{"formula": "rhombohedral Eu2InAg3Pt4Au2", "sg": "No. 166", "case": "neutral V_Ag defect, Ag-rich", "xc": "ML-r2SCAN meta-GGA", "formation energy [eV]": 0.7}
{"formula": "monoclinic CsTlZnB2O5", "sg": "No. 14", "xc": "ML-r2SCAN+rVV10", "static dielectric constant ε0": 9}
{"formula": "Co2C", "sg": "I4/mcm", "xc": "ML-DFT (PBEsol)", "room-temperature resistivity [uOhm cm]": 21}
{"formula": "CuWO3", "sg": "R-3", "case": "Cu migration by the vacancy mechanism, charge: 1, path: the easiest", "xc": "ML-r2SCAN on a learned potential's paths", "Em [eV]": 0.5}